Values estimated by a neural network for real and hypothetical materials (not first-principles results).

Al4Sb3As [P1], Al vacancy, in the growth that favours it most by ML-r²SCAN+rVV10 with HSE06 band edges (remark: further charges may be stable) => defect formation energy E^f for a mid-gap Fermi level 2.28 eV
monoclinic Y<sub>10</sub>Ga<sub>3</sub>Te<sub>11</sub>Au<sub>10</sub> [P2/m, monoclinic] by ML-r2SCAN meta-GGA => shear elastic modulus 26.1 GPa
monoclinic Li<sub>4</sub>PaSe<sub>4</sub> [C2/m, monoclinic], temperature: 300 by ML-r²SCAN+rVV10 => average lattice thermal conductivity κ<sub>L</sub> at 300 K without isotope scattering (Boltzmann transport equation, r2SCAN) 3.6 W/(m K)
MoSe<sub>2</sub> monolayer/a-Hf<sub>0.5</sub>Y<sub>0.5</sub>O<sub>1.5</sub>N<sub>0.17</sub> interface by ML-r²SCAN with hybrid band edges (remark: a learned potential made the glass; this method failed a lab check) => conduction-band offset ΔE<sub>c</sub> (insulator relative to the semiconductor) 2.65 eV